Approximate values from a learned model for materials that may not exist (not first-principles results).

ML-r²SCAN predicts that tetragonal Li2Mg2H6PtAu in I4mm has a bulk modulus B of 62 GPa. ML-r²SCAN gives monoclinic HgTiO3 in C2/c a bulk modulus B of 83 GPa. ML-r²SCAN gives La2Pd4MgGe3 in P-4m2 a bulk modulus B of 106 GPa. ML-GGA-PBEsol gives monoclinic NbGe4 in C2/c a bulk modulus B of 98 GPa. ML-r²SCAN gives orthorhombic La2US5 in Pnma a bulk modulus B of 74 GPa. ML-r²SCAN predicts that Sr2LaGe9 in R-3m has a bulk modulus B of 58 GPa. ML-r2SCAN+rVV10 gives trigonal Ni2PdF6 in P-31m a bulk modulus B of 111 GPa. ML-r²SCAN gives hexagonal Mn4V8Ge2C3N6 in P6/mmm a bulk modulus B of 201 GPa. ML-r²SCAN gives monoclinic Ac2TiO5 in P2_1/c a bulk modulus B of 89 GPa. ML-r2SCAN+rVV10 gives AlRe9Au4Se14 in P-421m a bulk modulus B of 55 GPa. ML-r2SCAN+rVV10 predicts that Y2Th2CdAu4 in P4/mmm has a bulk modulus B of 97 GPa. ML-r²SCAN predicts that trigonal Zr2N2Te in P-3m1 has a bulk modulus B of 143 GPa.